Estimates for ideal, clean interfaces

formula; theory; remark; result
P42/n Zr3Si(110) on Fd-3m LaRh2(100); ML-estimated r2SCAN+rVV10; -; work of separation per unit area 3.85 J m-2
cubic Rh(100) on top of hexagonal CoSn(20-21); ML-estimated r2SCAN+rVV10; -; work of separation per unit area 3.86 J m-2
Zr(0001) on GaN(11−20) (wurtzite type); ML-estimated r2SCAN+rVV10; this method failed its lab check; interface separation energy 3.18 J m-2
cubic Fe4N(110) on top of orthorhombic Sc2S3(001); ML-estimated r2SCAN+rVV10; this method failed a lab check: work of separation; work of separation per unit area 1.9 J m-2
P4/mmm BaNb7O9(001) on P-6m2 WC(10-10); ML-estimated r2SCAN+rVV10; -; work of separation per unit area 2.93 J m-2
tetragonal Ti5Te4(110) on top of hexagonal NbN(10-12); ML-estimated r2SCAN+rVV10; -; work of separation per unit area 1.98 J m-2
orthorhombic V3B4(001) on top of hexagonal Ti2AlC(0001); ML-estimated r2SCAN+rVV10; -; work of separation per unit area 4.43 J m-2
rhombohedral Sr3V2O8(01-12) on top of orthorhombic LaCrO3(100); ML-estimated r2SCAN+rVV10; -; work of separation per unit area 1.63 J m-2